Neural-network predictions for real and hypothetical materials

compound & symmetry & system & functional & result \\
\hline
Ba4SnBi & I41/amd & - & ML-r2SCAN & predicted band-gap energy 0.0 eV \\
Cu$_3$HfO$_5$ & #4 & (101)-oriented surface & ML-r2SCAN & E$_{ads}$ of CH$_3$ (r2SCAN) -0.2 eV \\
K$_{13}$Cu$_{15}$Te$_{14}$ & #143 & neutral K vacancy, in the potassium-rich limit & ML-r²SCAN+rVV10 & E$_{form}$ 1.5 eV \\
LiTaZn3Ga2 & P-62m & (11-21) surface & ML-r²SCAN+rVV10 & work function φ 4.2 eV \\